Output of a DFT surrogate for real and hypothetical materials

RbSr₂Nb₃Ru₈Sn₅ (space group P4/mmm, #123) was studied in ML-r2SCAN, where its cohesive energy per atom equals 5.14 eV per atom.

Hf2Pd3Ir3 (space group Pmmm) was studied in ML-r2SCAN, where its cohesive energy per atom equals 6.60 eV per atom.

Within ML-r2SCAN, Ca₂La (space group C2/m, #12) is found to have a cohesive energy per atom of 2.68 eV per atom.

La₆Ga₅Zn (space group Immm, #71) was studied in ML-r2SCAN, where its cohesive energy per atom equals 3.88 eV per atom.

Within ML-r²SCAN+rVV10, Ba₂SrTi₃O₉ (space group P4/mmm, #123) is found to have a cohesive energy per atom of 6.63 eV per atom.

La₇MnCl₁₂ (space group R3̄, #148) was studied in ML-r²SCAN+rVV10, where its cohesive energy per atom equals 4.71 eV per atom.

MgAg3C (space group R-3c) was studied in ML-r2SCAN, where its cohesive energy per atom equals 3.44 eV per atom.

Sc₂ZnSn₂ (space group P4/mbm, #127) was studied in ML-r2SCAN, where its cohesive energy per atom equals 3.65 eV per atom.

CoIrPtRh₅ (space group R3̄m, #166) was studied in ML-r2SCAN, where its cohesive energy per atom equals 5.57 eV per atom.

Ta₂Ni (space group Cmcm, #63) was studied in ML-r2SCAN, where its cohesive energy per atom equals 6.99 eV per atom.

C₂₆H₄₆Si₂ (space group P1̄, #2) was studied in ML-r2SCAN, where its cohesive energy per atom equals 4.35 eV per atom.

Within ML-r2SCAN, Ba₂ZrSiP₄ (space group F222, #22) is found to have a cohesive energy per atom of 4.55 eV per atom.

Np3Ce2ZrSe6 (space group C2/m) was studied in ML-r²SCAN+rVV10, where its cohesive energy per atom equals 5.64 eV per atom.

Cs₂TeSe₂ (space group Cmc2₁, #36) was studied in ML-r²SCAN+rVV10, where its cohesive energy per atom equals 2.90 eV per atom.

Ga2Ni2Ge (space group I-4) was studied in ML-r²SCAN+rVV10, where its cohesive energy per atom equals 4.23 eV per atom.

Ag₂ZnRuO₄ (space group P1̄, #2) was studied in ML-r2SCAN, where its cohesive energy per atom equals 4.01 eV per atom.

Ba₃AcSb₃ (space group Cc, #9) was studied in ML-r2SCAN, where its cohesive energy per atom equals 3.91 eV per atom.

Bi₂TeSeF₂ (space group Pm, #6) was studied in ML-r²SCAN+rVV10, where its cohesive energy per atom equals 3.33 eV per atom.

Ti11Si5 (space group I422) was studied in ML-r2SCAN, where its cohesive energy per atom equals 5.37 eV per atom.

Within ML-r²SCAN+rVV10, LiNiIn₄ (space group I4/mcm, #140) is found to have a cohesive energy per atom of 3.01 eV per atom.

Within ML-r²SCAN+rVV10, SrLa2SnS2 (space group P-3m1) is found to have a cohesive energy per atom of 5.21 eV per atom.

Within ML-r²SCAN+rVV10, Tm₂SbO₅ (space group P2₁/c, #14) is found to have a cohesive energy per atom of 6.40 eV per atom.

Ag₂Sb₃Te₄HPd₂ (space group R3m, #160) was studied in ML-r²SCAN+rVV10, where its cohesive energy per atom equals 3.08 eV per atom.

Within ML-r2SCAN, Y2Co2SiC9 (space group C2) is found to have a cohesive energy per atom of 6.63 eV per atom.